Task: estimate the ML-r²SCAN+rVV10 with HSE06 band edges result for the 1L Bi₂Te₃/Tl(0001) interface (remark: this method failed a lab check).
Answer: Schottky barrier Φ_n -0.8 eV

Q: What does ML-r²SCAN+D3 give for a-Si₀.₅₆As₀.₃₆Se₀.₀₈ (remark: a learned potential made the glass)?
A: The formation energy per atom is -0.2 eV per atom.

Q: What does ML-r²SCAN+rVV10 give for monoclinic HfSe₃(001) covered by cubic AgCl(100) (remark: this method failed a lab check)?
A: The separation work is 0.4 J m⁻².

Q: What does ML-HSE06 give for Ga2 O3 Se2 Zn2 (#164)?
A: The ε_∞ is 4.9.

Q: What does ML-r²SCAN+rVV10 with HSE06 band edges give for the cubic Rb₂TeCl₆(100)/cubic InAs(110) heterointerface?
A: The VBO (Rb₂TeCl₆ relative to InAs) is -1.9 eV.

Q: What does ML-r²SCAN+rVV10 with HSE06 band edges give for a film of bct In(110) on rhombohedral BaTiO₃(11-20) (remark: this method failed a lab check)?
A: The Schottky barrier Φ_n is 0.3 eV.

Q: What does ML-r2SCAN give for the (221) I4 O1 Ta1 Tl1 surface (#5) (from the bulk band edges)?
A: The ionisation energy is 6.0 eV.

Task: estimate the ML-HSE06 result for the point defect Nd(Mg) in Ge1 Mg2 N4 Sn1 (#31) (remark: further charges may be stable; 4f levels left out).
Answer: (+/0) defect level above the top of the valence band 2.7 eV

Task: estimate the ML-r²SCAN+D3 result for amorphous Si34Sb5Se54Te7 (remark: a learned potential made the glass).
Answer: formation energy per atom -0.3 eV per atom

Task: estimate the ML-HSE06 result for B6 Ga2 H9 N1 O6 (#2).
Answer: predicted energy band gap 6.3 eV

Task: estimate the ML-r2SCAN result for hafnium platinum bismuth antimonide (Hf₃Pt₄Bi₂Sb₂) (#121).
Answer: ε_s 21

Task: estimate the ML-r²SCAN+rVV10 result for Zn3TeS2 (Pca21).
Answer: compression modulus 69 GPa

Task: estimate the ML-r²SCAN with hybrid band edges result for the a-AlGaO₃/GaN insulator-semiconductor interface (remark: a learned potential made the glass; this method failed a lab check).
Answer: conduction band offset (barrier for electrons) 1.3 eV

Q: What does ML-r²SCAN+rVV10 with HSE06 band edges give for monolayer HfS2 on Cd(10-10) (remark: this method failed a lab check)?
A: The Schottky barrier Φ_n is 0.3 eV.

Q: What does ML-r2SCAN give for Au1 H6 P2 Sr1 (#139)?
A: The predicted energy band gap is 0.3 eV.

Q: What does ML-r2SCAN give for the La-Pd-Al compound La₂Pd₃Al (#69)?
A: The Drude plasma frequency is 3.4 eV.

Q: What does ML-r2SCAN give for the (11-2) O8 P2 Pd1 Sr2 surface (#12) (from the bulk band edges)?
A: The ionisation energy is 6.4 eV.

Q: What does ML-r2SCAN give for Ti6MoIn (R-3m)?
A: The compression modulus is 120 GPa.

Task: estimate the ML-r²SCAN+rVV10 with HSE06 band edges result for a film of β-Ta₂N(10-10) on tetragonal GeO₂(100) (remark: this method failed a lab check).
Answer: Schottky barrier Φ_n -0.1 eV

Task: estimate the ML-r2SCAN result for K and Bi on each other's sites in KBiCr4O14 (I4) (charge: 0).
Answer: formation energy of a pair of neighbouring anti-site defects 0.8 eV

Q: What does ML-r²SCAN with hybrid band edges give for the a-Pr₀.₈Ga₀.₂O₂.₃/4H-SiC insulator-semiconductor interface (remark: a learned potential made the glass; this method failed a lab check; 4f levels left out)?
A: The conduction band offset (barrier for electrons) is 0.4 eV.

Q: What does ML-r²SCAN+rVV10 with HSE06 band edges give for Fm-3m Rh2P(110) on Cmc21 Al4CO4(010) (remark: this method failed a lab check)?
A: The Schottky barrier Φ_n is 2.1 eV.

Task: estimate the ML-r2SCAN result for the (111) face of barium platinum fluoride (Ba₂PtF₆) (#64).
Answer: surface energy σ 0.4 J m⁻²

Q: What does ML-r²SCAN with HSE06 band edges give for HfAl₃ in contact with F-terminated diamond(111) (remark: this method failed a lab check)?
A: The Schottky barrier Φ_n is 0.5 eV.

Task: estimate the ML-r²SCAN+rVV10 with HSE06 band edges result for the orthorhombic Sr₃Sn₂O₇(100)/tetragonal SnO(001) heterointerface.
Answer: VBO (Sr₃Sn₂O₇ relative to SnO) -1.5 eV

Q: What does ML-r2SCAN give for a neutral Se vacancy in HgMgSiSe4 (I-4) (Se-rich)?
A: The defect formation energy is 2.1 eV.

Q: What does ML-r2SCAN give for the point defect Vac(Ta)⁰ in Ta-Fe-Au compound TaFe₄Au (#216) (Ta-rich limit)?
A: The defect formation energy is 2.9 eV.

Task: estimate the ML-r²SCAN with HSE06 band edges result for YC2 on GaN(000-1) (remark: this method failed a lab check).
Answer: Schottky barrier Φ_n 0.7 eV

Q: What does ML-r2SCAN give for FeB4 on AlGaN2(0001)?
A: The interface energy is 1.7 J m⁻².

Q: What does ML-r2SCAN give for Hf₂Ga in contact with GaSb(110)?
A: The interface energy is 0.6 J m⁻².

Task: estimate the ML-r2SCAN result for tantalum nickel arsenide (Ta₂NiAs) (#38).
Answer: Drude plasma frequency 3.6 eV

Task: estimate the ML-r²SCAN+rVV10 result for the point defect Vac(Te)⁰ in cesium erbium lithium telluride (CsEr₂Li₃Te₅) (#63) (Te-rich limit).
Answer: defect formation energy 4.1 eV